Machine-learning estimates for real and hypothetical materials (not simulated directly)

ML-HSE06 predicts that BiF4 (space group #9) has a below-bandgap Fresnel reflectance of 0.067.